Approximate values from a learned model for real and hypothetical materials (not first-principles results).

According to ML-r2SCAN meta-GGA, Rh as a dilute alloying solute in cubic vanadium (I-43m) has an enthalpy of dissolution of the solute from its elemental form of -1.60 eV. At the ML model of a dielectric-dependent hybrid + SOC level, the junction between β-Al1.5In0.25Ga0.25O3 and β-AlGaO3 grown on β-Al1.25In0.25Ga0.5O3(001) (remark: this method failed a lab check) shows a ΔE_v (first layer relative to the second layer) of -0.15 eV. According to ML-r2SCAN meta-GGA, tetragonal LaPPd2Sn (P4/nmm) has a B_0 of 114 GPa. At the ML-r2SCAN meta-GGA level, orthorhombic AsIrSe (Pca21) shows a static k value of 19.0. At the ML-r2SCAN meta-GGA level, hexagonal CuLa3PbSe7(10-10) (P63) shows an ionisation energy of 5.31 eV. At the ML-r2SCAN meta-GGA level, tetragonal In3La12Y(100) (P4/mmm) shows a WF of 2.85 eV. At the ML-r2SCAN with HSE06 band edges level, a Ge-site vacancy in tetragonal GeP4SiZn2 (I-4) (remark: further charges may be stable) shows a (1+/0) donor level above the valence band of 0.73 eV. According to ML-r2SCAN with hybrid band edges, the single-layer MoTe2/a-Al0.8Sc0.2O1.5 interface (remark: a learned potential made the glass; this method failed a lab check) has an electron injection barrier of 1.80 eV. At the ML model of the study of a defect (r2SCAN, against HSE06's band edges) level, an interstitial Pb atom in rhombohedral magnesium metagermanate (R-3) (remark: further charges may be stable) shows a defect formation energy at mid-gap under the most favorable growth conditions of 5.97 eV. According to ML-r2SCAN meta-GGA, the (102) surface of Au12Zn3In (P4/mmm) has a WF of 4.81 eV. According to ML-r2SCAN meta-GGA, monoclinic CdMg2O3 (Cc) has a static k value of 7.1. At the ML-r2SCAN meta-GGA level, Li2O (P-6) (remark: without LO-TO splitting) shows a highest optical phonon frequency at Γ of 646 cm^-1.